Estimates, from a fitted model

For each compound: ML-estimated band gap energy [eV]; ML-estimated average atomic volume [Å³]
(NH4)2SnBr6 2.9, 17.50
Li2SiF6 11.9, 10.10
Ca3As0.96P0.04Br3 2.9, 29.8
Ba2Zn0.2B1.6Nd0.4S5.2 3.1, 24.3
V0.7Mo1.3S3 0.37, 16.04
ScN0.8O0.2 1.5, 11.24
LiLaEuTeSe2 1.8, 27.8
Cu0.88Zn0.12SeO3 2.8, 13.07
Al0.8Ga0.2Sb (aluminum gallium antimonide) 1.4, 28.9
CsTa3W2O12 (cesium tantalum tungsten oxide) 1.7, 13.51
BaZrS2.85O0.15 1.9, 24.1
Sr4Bi2N4O [Cmce] 1.0, 19.59
Cu0.665Ga0.635Sn0.36S1.8O0.2 1.6, 20.0
Cs1.3K0.7O 2.0, 28.0
EuSe0.25S0.75 1.8, 27.4
ZnZrN2 2.5, 12.35
LiLaGeS4 3.2, 22.4
PrAl0.95Ga0.05H6 (praseodymium aluminum gallium hydride) 3.0, 9.58
CsYbTe2 1.7, 38.0
In5Bi6Te12I6Cl3 1.1, 35.3
Sr3Bi(PSe4)3 1.9, 27.8
RuAsO 1.4, 13.19
Sr2SmInTe5 (strontium samarium indium telluride) 1.4, 33.8
Al0.33B0.67P 2.1, 14.37
NaSrPSe4 2.7, 27.5
Mn0.9S0.1NiW0.028O3 1.8, 9.80
In2FeS3.16Se0.84 1.3, 23.2
AlSb0.17As0.83 1.8, 23.7
Ag2WSe4 (silver tungsten selenide) 1.6, 26.5
Ba3Nb5NO14 2.6, 13.92
GaP0.3Sb0.7 1.0, 25.7
RbCdAsS3 2.5, 27.0